# Output of a DFT surrogate for possibly hypothetical materials

ML-r2SCAN+rVV10 with HSE06 band edges run on tetragonal IrO2(110) on HfO2(100) [Pca2_1] (remark: this method failed a lab check) finished: electron barrier height = 3.31 eV